Output of a DFT surrogate (not calculations)

ML-r²SCAN gives FeCr(BO3)2 (#148) a κL (avg., isotopically pure, 300 K, r2SCAN-BTE) of 22 W/m-K.

ML-r²SCAN predicts that NaCaBN2 (#119) (absolute temperature 300 K) has a lattice thermal conductivity without isotope scattering of 5 W/m-K.

ML-r2SCAN+rVV10 predicts that BeGa4HgGe2As3P5 (#82) has a κL (avg., isotopically pure, 300 K, r2SCAN-BTE) of 11 W/m-K.

ML-r²SCAN gives AgCd2AlO4 (#121) a κL (avg., isotopically pure, 300 K, r2SCAN-BTE) of 1.3 W/m-K.

ML-r2SCAN+rVV10 predicts that MgSi2Se5 (P-1) (temperature: 300) has a κL (avg., isotopically pure, 300 K, r2SCAN-BTE) of 2.0 W/m-K.

ML-r²SCAN predicts that Sr3SmRhO6 (#167) (absolute temperature 300 K) has a lattice thermal conductivity without isotope scattering of 5 W/m-K.

ML-r²SCAN gives Be2SnSiN4 (#31) a κL (avg., isotopically pure, 300 K, r2SCAN-BTE) of 29 W/m-K.

ML-r²SCAN predicts that SrMg5P4 (I-4) (temperature: 300) has a κL (avg., isotopically pure, 300 K, r2SCAN-BTE) of 1.9 W/m-K.

ML-r²SCAN gives Si2As6At2PtAu2 (#1) a κL (avg., isotopically pure, 300 K, r2SCAN-BTE) of 2.2 W/m-K.

ML-r²SCAN gives LaZnAsO (#129) (absolute temperature 300 K) a lattice thermal conductivity without isotope scattering of 6 W/m-K.

ML-r²SCAN predicts that Cs8TlPb6LiO12 (R3) (temperature: 300) has a κL (avg., isotopically pure, 300 K, r2SCAN-BTE) of 0.6 W/m-K.

ML-r²SCAN predicts that Si4TiTe4 (#121) has a κL (avg., isotopically pure, 300 K, r2SCAN-BTE) of 6 W/m-K.

ML-r2SCAN+rVV10 gives Sr3Ca3Ag8I20 (R32) (temperature: 300) a κL (avg., isotopically pure, 300 K, r2SCAN-BTE) of 0.24 W/m-K.

ML-r²SCAN gives Ag2InGaTe2Se2 (C2) (temperature: 300) a κL (avg., isotopically pure, 300 K, r2SCAN-BTE) of 0.7 W/m-K.

ML-r²SCAN predicts that HgB5AsO11 (I41/a) (temperature: 300) has a κL (avg., isotopically pure, 300 K, r2SCAN-BTE) of 2.5 W/m-K.

ML-r²SCAN predicts that iron thioaluminate (FeAl2S4) (#121) (absolute temperature 300 K) has a lattice thermal conductivity without isotope scattering of 15 W/m-K.